Estimated by a model fitted to DFT

Calculations on a film of Im-3m Mo(110) on P-3m1 La2O2Se(0001) with ML-predicted r2SCAN+rVV10 (remark: this method failed a lab check: work of separation) yield a work of separation of 1.52 J/m².

With ML-predicted r2SCAN+rVV10, we obtain for I4/mmm Ba2PbO4(001) on P-43m Cu3TaTe4(100) a work of separation of 0.79 J/m².

With ML-predicted r2SCAN+rVV10, we obtain for a film of Immm Ti3B4(001) on I4/mcm Cr5B3(101) a work of separation of 4.65 J/m².

With ML-predicted r2SCAN+rVV10, we obtain for a film of Pm-3m CsCl(100) on I-42m Cu2CdSnS4(001) a work of separation of 0.38 J/m².